Hg2Be5Mg2S9 (C2), (4 2 -3) slab / ML-r2SCAN+rVV10 / surface energy 0.68 J/m²
AlNp3O7 (Cmcm), (1 0 1) slab / ML-r2SCAN+rVV10 / surface energy 1.38 J/m²
C28H34 (P-1), (001) surface / ML-r2SCAN+rVV10 / surface energy 0.08 J/m²
Ga5V18Mn3Mg10 (P-1), (1 0 0) slab / ML-r2SCAN / surface energy 1.33 J/m²
Pt3Fe13 (P4/mmm), (1 1 2) slab / ML-r2SCAN / surface energy 2.35 J/m²
MnZn2Mo3P6 (P63/mmc), (10-14) surface / ML-r2SCAN / surface energy 1.37 J/m²
Mg3Pd2Sn (Cmmm), (041) surface / ML-r2SCAN / surface energy 0.88 J/m²
Hf2Si (I4/mcm), (102) surface / ML-r2SCAN / surface energy 2.42 J/m²
TiLi2S3 (C2/c), (0 1 0) slab / ML-r2SCAN+rVV10 / surface energy 0.55 J/m²
AcFeO3 (Pbcm), (111) surface / ML-r2SCAN / surface energy 1.17 J/m²
In2Eu3P4 (C2/c), (1 0 1) slab / ML-r2SCAN / surface energy 0.63 J/m²
Al20Cr2Pr (Fd-3m), (2 1 0) slab / ML-r2SCAN / surface energy 1.18 J/m²
Cs2O2 (Immm), (0 1 1) slab / ML-r2SCAN / surface energy 0.15 J/m²
GaVTc (Imma), (301) surface / ML-r2SCAN / surface energy 2.36 J/m²
ThSe2 (I4/mcm), (1 1 2) slab / ML-r2SCAN+rVV10 / surface energy 0.72 J/m²
CuTaBO5 (C2/m), (1 0 -1) slab / ML-r2SCAN / surface energy 0.69 J/m²
BaPbZr2O6 (Imm2), (112) surface / ML-r2SCAN / surface energy 1.18 J/m²
GaPt2Sb (Pmmn), (1 0 2) slab / ML-r2SCAN / surface energy 0.91 J/m²
Ru2Re10Ta2ScHfHo2 (R3m), (11-20) slab / ML-PBEsol / surface energy 2.86 J/m²
AuCuBa2N (P4/mmm), (1 1 0) slab / ML-r2SCAN / surface energy 0.50 J/m²
Li14Am9Sb3O13 (P-31m), (2-1-11) surface / ML-r2SCAN / surface energy 0.67 J/m²
ordered Zn0.75Hg0.25 (R3m), (11-20) slab / ML-r2SCAN / surface energy 0.46 J/m²
In12Mg3Hf16La (Imm2), (0 1 0) slab / ML-r2SCAN+rVV10 / surface energy 1.48 J/m²
Ir7Sc (Fm-3m), (3 3 1) slab / ML-r2SCAN / surface energy 2.78 J/m²